According to ML-r²SCAN, Nb5Si3 in contact with CdSe(10-10) has an interface energy per unit area of 0.96 J m-2.
According to ML-r²SCAN, CrSi in contact with In2AsP(110) has an interface energy per unit area of 1.67 J m-2.
According to ML-r²SCAN, Sr5Ge3 on CdZnTe2(110) has an interface energy per unit area of -1.16 J m-2.
According to ML-r²SCAN, MoB in contact with InAlP2(110) has an interface energy per unit area of 1.71 J m-2.
At the ML-r²SCAN level, HfRu on Si(111) shows an interface energy per unit area of 0.85 J m-2.
At the ML-r²SCAN level, NiAl on β-Ga2O3(010) shows an interface energy per unit area of 0.09 J m-2.
According to ML-r²SCAN, TiCu2Al in contact with AlN(10-10) has an interface energy per unit area of 2.05 J m-2.
At the ML-r²SCAN level, VPt in contact with InAlAs2(001) shows an interface energy per unit area of 0.85 J m-2.